The following values are all machine-learning estimates of the named functional's results, rather than calculations or measurements. Some random noise has been added.

Question: For Ni$_\text{Si}$-Sb$_\text{C}$ in 3C-SiC (F$\bar{4}$3m, No. 216), what is the binding energy (positive if they attract) (between neutral defects) in estimated HSE06? Answer: 3.78 eV.
According to estimated r²SCAN, the relaxed work of separation for an overlayer of Rh(001) on HfO2(-111) (baddeleyite type) with chlorine at 2/3 monolayer coverage at the buried interface (remark: not checked against measurements) equals 0.2 J/m2.
Property: complex binding energy (> 0 is attractive) for neutral pair from neutral constituents; system: the (S<sub>O</sub> + Se<sub>O</sub>) complex in θ-Al<sub>2</sub>O<sub>3</sub>; estimated HSE06 value: -1.2 eV.
The estimated r²SCAN+rVV10 value of the interfacial work of separation (both surfaces relaxed, impurity retained by the one that binds it more strongly) for Ni(001) on matlockite-structured BiOCl(001) with a sheet density of 9.3e14 hydrogen atoms per cm² between them (remark: this method failed a lab check: a work of adhesion's change between two substrates) is 0.39 J/m2.
For a system consisting of the interface between Mo(110) and β-YF3-structured YF3(010) containing boron at a coverage of 0.17 ML (remark: not checked against measurements), the estimated r²SCAN work of adhesion (energy per area to part the interface into relaxed surfaces, leaving the impurity where the energy is lower) is 0.0 J/m2.
Estimated r²SCAN interfacial work of separation (both surfaces relaxed, impurity retained by the one that binds it more strongly) for Cr(110) in contact with rock salt-structured NbN(110) across an interface containing 10.4 atoms/nm² of sulfur (remark: not checked against measurements): 1.6 J/m2.
In this work, the binding energy (positive if they attract) (between neutral defects) for a Si–Au defect pair (SiO–AuZn) in B4 zinc(II) oxide at the estimated HSE06 level is 2.7 eV.
Estimated relaxed separation work (lower of the values for leaving the impurity on the film or on the substrate) for the Sn(100)/rock salt-structured VC(110) boundary decorated with hydrogen impurities at 1.0e15 cm⁻² (remark: this method has passed no lab check, and failed one on pairs that react) (estimated r²SCAN+rVV10): 0.9 J/m2.
